Approximate values from a learned model for known or invented materials.

With ML-r2SCAN+rVV10, we obtain for In7CuPd32 (space group I-42m) a lead of parallel spins over the best other order of 0 meV per magnetic atom.